Values estimated by a neural network (not simulated directly).

## CdSe(110) [F-43m]/MgAl2C2(10-11) [P-3m1] heterostructure
ML-r²SCAN+rVV10 with HSE06 band edges results
E_v(film) - E_v(substrate): -1.0 eV

## WO3(001) [P4/nmm]/BaZrO3(100) [Pm-3m] heterostructure
ML-r²SCAN+rVV10 with HSE06 band edges results
E_v(film) - E_v(substrate): -1.4 eV